{"compound": "tetragonal Ga2Te5(100)/monoclinic ZrSe3(001) interface", "method": "ML-r2SCAN+rVV10 with HSE06 band edges", "VBO (film relative to the substrate) [eV]": -0.16}
{"compound": "Fm-3m KF(100) on R-3c Al2O3(01-12)", "method": "ML-r2SCAN+rVV10 with HSE06 band edges", "VBO (film relative to the substrate) [eV]": -2.92}
{"compound": "Fm-3m SrO(100) on I41/a SrWO4(112)", "method": "ML-r2SCAN+rVV10 with HSE06 band edges", "VBO (film relative to the substrate) [eV]": 2.20}
{"compound": "cubic K2O(111)/cubic Rb2S(110) interface, fit 2", "method": "ML-r2SCAN+rVV10 with HSE06 band edges", "VBO (film relative to the substrate) [eV]": 0.61}